1. film of face-centered cubic Pt(100) on rhombohedral perovskite LaCuO$_3$(10-14): ML-r²SCAN+rVV10 shortest distance across 1.99 Å
2. P21/m TiS3(10-1) on P63mc ZnO(10-10), fit 2: ML-r²SCAN+rVV10 shortest distance across 2.22 Å
3. film of TaN(10-10) (P-62m) on orthorhombic Sb$_2$Se$_3$(100): ML-r²SCAN+rVV10 shortest distance across 2.44 Å
4. Ia-3 Lu2O3(110) on Fd-3m Si(100): ML-r²SCAN+rVV10 shortest distance across 1.70 Å
5. R-3m RbHoO2(10-14) on Fm-3m TiN(100): ML-r²SCAN+rVV10 shortest distance across 2.01 Å
6. I-42d SiO2(110) on P21/m Ir4Si5(100): ML-r²SCAN+rVV10 shortest distance across 1.66 Å
7. film of monoclinic Ba$_2$TiO$_4$(001) on orthorhombic IrGe(101): ML-r²SCAN+rVV10 shortest distance across 1.86 Å
8. film of face-centered cubic Pt(100) on trigonal ZrTe$_2$(0001): ML-r²SCAN+rVV10 shortest distance across 2.56 Å
9. film of orthorhombic TiGe$_2$(010) on rhombohedral InF$_3$(10-14): ML-r²SCAN+rVV10 shortest distance across 1.87 Å
10. Pnnm NiSb2(010) on Pnma NiGe(001): ML-r²SCAN+rVV10 shortest distance across 2.43 Å
11. Pm-3m LaZn(110) on P-4m2 AlInAs2(100) [zincblende (110)]: ML-r²SCAN+rVV10 shortest distance across 2.58 Å
12. film of rhombohedral Pt$_2$Te$_3$(0001) on 4H SiC(10-10), fit 2: ML-r²SCAN+rVV10 shortest distance across 2.26 Å
13. C2/c CaAl4O7(110) on Fm-3m ZrN(100): ML-r²SCAN+rVV10 shortest distance across 1.96 Å
14. Fm-3m TiN(100) on P63/mmc TiSe(10-10): ML-r²SCAN+rVV10 shortest distance across 2.67 Å
15. Fd-3m C(111) on R-3m AgScO2(01-12), fit 2: ML-r²SCAN+rVV10 shortest distance across 1.41 Å
16. film of α-V$_3$S(110) on half-Heusler LiAlSi(100): ML-r²SCAN+rVV10 shortest distance across 2.37 Å